{"formula": "AcZn2", "sg": "P63/mmc", "case": "Zn–Ac exchange defect, charge: 0", "xc": "ML-r2SCAN meta-GGA", "close anti-site pair energy [eV]": 2.2}
{"formula": "melilite-type Ba2CoGe2O7(100)", "case": "from the bulk band edges", "xc": "ML-r²SCAN+U", "ionization potential (IP) [eV]": 5.5}
{"formula": "a-HfO2 covered by largely disordered La3Mg, interfacial oxygen 2 nm⁻²", "xc": "ML-r2SCAN meta-GGA", "remark": "a learned potential made the glass; this method failed a lab check", "effective gate work function φm,eff [eV]": 3.3}
{"formula": "Mg3Zn9Cd3P2S20(010)", "sg": "Cmmm", "case": "from the bulk band edges", "xc": "ML-r²SCAN+rVV10", "ionization potential (IP) [eV]": 6.2}
{"formula": "1L bismuth telluride in contact with ruthenium dioxide (110)", "xc": "ML-r²SCAN+rVV10", "work of adhesion W_adh for rigid separation [J m-2]": 0.6}
{"formula": "Sr2MgGe2O7", "sg": "P-421m", "case": "Ir on O's site", "xc": "ML-DD-RSH-CAM", "remark": "further charges may be stable", "(0/-1) defect level above the top of the valence band [eV]": 5.8}
{"formula": "ScMg2Pt3(10-13)", "sg": "P-3m1", "xc": "ML-r2SCAN meta-GGA", "vacuum work function [eV]": 4.0}
{"formula": "double perovskite Sm2MgTiO6", "xc": "ML-r²SCAN+U", "optical dielectric constant": 4.6}
{"formula": "In0.5Al0.5As0.375Sb0.625/AlSb on GaSb(001)", "xc": "ML-HSE06+SOC", "remark": "this method failed a lab check", "VBM of In0.5Al0.5As0.375Sb0.625 relative to AlSb [eV]": 0.1}
{"formula": "Ca2CdMg3P4", "sg": "P-3m1", "case": "(10-13) surface", "xc": "an ML model of the study of adsorption in HSE06 (starting from r²SCAN's structures)", "adsorption energy E_ads of CO calculated with the HSE06 hybrid functional [eV]": -0.4}
{"formula": "Sr", "sg": "P63/mmc", "case": "dilute nitrogen at a substitutional site", "xc": "ML-r²SCAN+rVV10", "solution energy relative to the elemental solute [eV]": 0.6}
{"formula": "rhombohedral germanium telluride (11-20)/trigonal praseodymium oxysulfide (0001) heterojunction", "xc": "ML-r²SCAN+rVV10 with HSE06 band edges", "remark": "4f levels left out", "VBM of GeTe relative to Pr2O2S [eV]": 2.1}
{"formula": "PbCdGeS4", "sg": "I-4", "case": "Tl on Pb's site", "xc": "ML-r²SCAN+rVV10 with HSE06 band edges", "remark": "further charges may be stable", "(0/-1) defect level above the top of the valence band [eV]": 0.7}
{"formula": "amorphous Se-Sb-Si (38 at.% Sb and 4 at.% Si, balance Se)", "xc": "an ML model of a learned potential", "mass density (ρ) [g/cm^3]": 5.0}
{"formula": "1L molybdenum diselenide in contact with palladium (111)", "xc": "ML-r²SCAN+rVV10", "work of adhesion W_adh for rigid separation [J m-2]": 1.3}
{"formula": "NaTbS2", "sg": "R-3m", "case": "Tb–Na exchange defect, charge: 0", "xc": "ML-r²SCAN+rVV10", "close anti-site pair energy [eV]": 1.2}